Estimates from a network trained on simulations (not calculations):

With ML-r²SCAN, we obtain for platinum antimonide (Pt₁₅Sb) (P4/mmm) a shear modulus of 44.7 GPa. Calculations on lithium zinc tin telluride (Li₂ZnSnTe₄) (I4̄) with ML-r2SCAN+rVV10 yield an energy of formation of -0.63 eV per atom. Calculations on MgSi₃₁Ge₃C₄ (P1̄) with ML-HSE yield an electronic permittivity of 11.6. Calculations on VRh on AlN(000-1) with ML-r²SCAN yield an interface energy of 1.88 J/m². With ML-r²SCAN, we obtain for a (011̄8)-oriented surface of Ta₆Rh₇ intermetallic (R3̄m) a work function of 4.32 eV. Calculations on lithium scandium indium telluride (LiScIn₄Te₈) (R3m) with ML-r²SCAN yield a mean electron mass of 0.153 electron masses. With ML-DD-RSH-CAM with spin-orbit coupling, we obtain for zinc hafnium fluoride (ZnHfF₆) (R3̄) an estimated band gap of 11.26 eV. Calculations on silver magnesium tin sulfide (Ag₂MgSnS₄) (I4̄) with ML-r²SCAN yield a mean electron mass of 0.221 electron masses.